Task: estimate the ML-DFT-r2SCAN result for monoclinic Ba5Zr2N6 (space group #15).
Answer: hole mass 4.1 m_e

Task: estimate the ML-DFT-r2SCAN result for LaSc(AsO4)2 (space group I-4).
Answer: hole mass 3.3 m_e

Task: estimate the ML-r²SCAN+U result for triclinic La4FeBi3O12 (space group #2).
Answer: hole mass 2.52 m_e

Q: What does ML-DFT-r2SCAN give for SrAgScSeS2 (space group Cmcm)?
A: The hole mass is 0.73 m_e.